Machine-learning estimates, not calculations

{"formula": "Rh(001) bonded to TaSi2(10−11) (C40 structure)", "xc": "surrogate r²SCAN+rVV10", "remark": "this method has passed no lab check, and failed one on pairs that react", "work of separation [J/m2]": 5.1}
{"formula": "BaNbO3(100) (Pm-3m)/ZnSe(100) (F-43m)", "xc": "surrogate r²SCAN+rVV10", "remark": "this method failed a lab check: work of separation", "work of separation [J/m2]": 1.3}
{"formula": "Zr(0001) (P63/mmc)/ScAl3(111) (Pm-3m)", "xc": "surrogate r²SCAN+rVV10", "work of separation [J/m2]": 3.1}
{"formula": "Os(0001) bonded to MgGa2O4(001) (spinel structure)", "xc": "surrogate r²SCAN+rVV10", "remark": "this method failed a lab check: a work of adhesion's change between two substrates", "work of separation [J/m2]": 1.2}
{"formula": "TiW(100) (Fd-3m) [bcc (100)]/TiSe(10-10) (P63/mmc)", "xc": "surrogate r²SCAN+rVV10", "work of separation [J/m2]": 2.4}
{"formula": "PdTe(10-11) (P63/mmc)/Ba2ZnAs2(010) (Ibam)", "xc": "surrogate r²SCAN+rVV10", "remark": "this method failed a lab check: work of separation", "work of separation [J/m2]": 1}
{"formula": "ScSi(111) (Cmcm)/InS(010) (Pnnm)", "xc": "surrogate r²SCAN+rVV10", "remark": "this method failed a lab check: work of separation", "work of separation [J/m2]": 1.6}
{"formula": "In6S7(001) (P21/m)/RbTbS2(10-14) (R-3m)", "xc": "surrogate r²SCAN+rVV10", "work of separation [J/m2]": 0.7}
{"formula": "R-3 CaSnO3(0001) on Fdd2 PtF4(100)", "xc": "surrogate r²SCAN+rVV10", "work of separation [J/m2]": 1.1}
{"formula": "Al3Sc(111) bonded to Y2Si2O7(111) (thortveitite structure)", "xc": "surrogate r²SCAN+rVV10", "remark": "this method failed a lab check: a work of adhesion's change between two substrates", "work of separation [J/m2]": 1}
{"formula": "PtSn(10-10) (P63/mmc)/Pt2Ge(10-10) (P-62m)", "xc": "surrogate r²SCAN+rVV10", "work of separation [J/m2]": 2.2}
{"formula": "Cu15Si4(110) (I-43d)/AlF3(10-14) (R-3c)", "xc": "surrogate r²SCAN+rVV10", "remark": "this method failed a lab check: work of separation", "work of separation [J/m2]": 0.5}
{"formula": "CaSe(100) (Fm-3m)/K2PdCl6(100) (Fm-3m)", "xc": "surrogate r²SCAN+rVV10", "work of separation [J/m2]": 0.2}
{"formula": "R-3m RbNdSe2(0001) on R-3m Sb2Te2Se(0001)", "xc": "surrogate r²SCAN+rVV10", "work of separation [J/m2]": 0.3}
{"formula": "Mg(0001) (P63/mmc)/TiGa3(101) (I4/mmm)", "xc": "surrogate r²SCAN+rVV10", "work of separation [J/m2]": 1.8}
{"formula": "Nb2GaC(0001) (P63/mmc)/KMgF3(100) (Pm-3m)", "xc": "surrogate r²SCAN+rVV10", "remark": "this method failed a lab check: work of separation", "work of separation [J/m2]": 0.9}